Machine-learning estimates, not calculations

## I4/mmm TaNi2(001) on P63/mmc Mg(0001)
ML-estimated r2SCAN+rVV10 results
work of separation: 3.11 J/m²

## ZrB₂ (112̄0) on Nb₃S₄ (112̄0)
ML-estimated r2SCAN+rVV10 results
work of separation: 2.05 J/m²

## V (110) coating on Li₂O (111)
ML-estimated r2SCAN+rVV10 results
remark: this method failed a lab check: a work of adhesion's change between two substrates
work of separation: 0.75 J/m²

## Ba (110) coating on MoN (101̄0)
ML-estimated r2SCAN+rVV10 results
remark: this method has passed no lab check, and failed one on pairs that react
work of separation: 1.86 J/m²

## Ba₂ZnN₂ (001) on KAuO₂ (010)
ML-estimated r2SCAN+rVV10 results
work of separation: 0.51 J/m²

## tetragonal MoO₂ (101) on BaZnO₂ (0001)
ML-estimated r2SCAN+rVV10 results
remark: this method failed a lab check: work of separation
work of separation: 1.66 J/m²

## DyH₂ (111) on AlSb (100)
ML-estimated r2SCAN+rVV10 results
remark: this method failed a lab check: work of separation
work of separation: 1.25 J/m²

## LaCu₂ (0001) on AlSb (111)B
ML-estimated r2SCAN+rVV10 results
remark: this method failed a lab check: work of separation
work of separation: 1.93 J/m²

## P42/mnm RuO2(100) on Pm-3n Cr3Si(110)
ML-estimated r2SCAN+rVV10 results
work of separation: 6.12 J/m²

## FeSe₂ (001) on TiO₂ (100) (P4₂/mnm)
ML-estimated r2SCAN+rVV10 results
work of separation: 0.43 J/m²

## SrHg (110) on NbPd₃ (112)
ML-estimated r2SCAN+rVV10 results
work of separation: 2.47 J/m²

## Fm-3m LiI(111) on R-3m RbTmO2(10-14)
ML-estimated r2SCAN+rVV10 results
work of separation: 0.74 J/m²

## Nb₃Ge (111) on TaSe₃ (101̄)
ML-estimated r2SCAN+rVV10 results
work of separation: 2.39 J/m²

## TmIn₃ (100) on MgPd (110)
ML-estimated r2SCAN+rVV10 results
work of separation: 2.12 J/m²

## Pt₂Si (112) on BAs (110)
ML-estimated r2SCAN+rVV10 results
remark: this method failed a lab check: work of separation
work of separation: 1.97 J/m²

## P63/mmc Ta2AlC(0001) on Fd-3m LaRu2(110)
ML-estimated r2SCAN+rVV10 results
work of separation: 4.82 J/m²

## Mo₃B₂ (110) on Na₃P (101̄0)
ML-estimated r2SCAN+rVV10 results
remark: this method failed a lab check: work of separation
work of separation: 2.16 J/m²

## F-43m NiMnSb(100) on Fm-3m Cu(111)
ML-estimated r2SCAN+rVV10 results
work of separation: 2.72 J/m²

## BeTe (110) on trigonal GeO₂ (101̄0)
ML-estimated r2SCAN+rVV10 results
work of separation: 1.88 J/m²

## Fm-3m ZrN(100) on C2 Ni5Ge3(100)
ML-estimated r2SCAN+rVV10 results
work of separation: 3.14 J/m²

## Pnnm RuAs2(101) on Fm-3m NaF(100)
ML-estimated r2SCAN+rVV10 results
work of separation: 0.42 J/m²

## Al (111) on Sr₂SnS₄ (100)
ML-estimated r2SCAN+rVV10 results
remark: this method failed a lab check: work of separation
work of separation: 0.51 J/m²

## hexagonal CdS (101̄0) on CaAgP (101̄0)
ML-estimated r2SCAN+rVV10 results
work of separation: 1.47 J/m²

## MgAg (110) on ZrB₂ (101̄1)
ML-estimated r2SCAN+rVV10 results
work of separation: 2.42 J/m²

## Cu (111) coating on Ta-terminated Ta₂N (101̄1)
ML-estimated r2SCAN+rVV10 results
remark: this method has passed no lab check, and failed one on pairs that react
work of separation: 3.89 J/m²

## ZrB₁₂ (110) on Au (110)
ML-estimated r2SCAN+rVV10 results
work of separation: 3.15 J/m²

## YNi₂ (100) on Ir (111)
ML-estimated r2SCAN+rVV10 results
work of separation: 4.38 J/m²

## ErSb (100) on Nb₂B₃ (111)
ML-estimated r2SCAN+rVV10 results
work of separation: 1.99 J/m²

## Sr₂NI (101̄4) on RbLuSe₂ (101̄4)
ML-estimated r2SCAN+rVV10 results
work of separation: 1.05 J/m²

## Mo (111) on Rb₂Te (111)
ML-estimated r2SCAN+rVV10 results
remark: this method failed a lab check: work of separation
work of separation: 0.81 J/m²

## Zr₃Al₃C₅ (0001) on trigonal GeO₂ (101̄0)
ML-estimated r2SCAN+rVV10 results
remark: this method failed a lab check: work of separation
work of separation: 3.71 J/m²

## Zr₅Ge₃ (101̄0) on Ir₂P (110)
ML-estimated r2SCAN+rVV10 results
work of separation: 4.39 J/m²